Properties predicted by machine learning for real and hypothetical materials.

Task: estimate the ML-r2SCAN+rVV10 with HSE06 band edges result for I4/mmm MoSi2(101) on P-3m1 La2O3(01-11) (remark: this method failed a lab check).
Answer: electron barrier 1.99 eV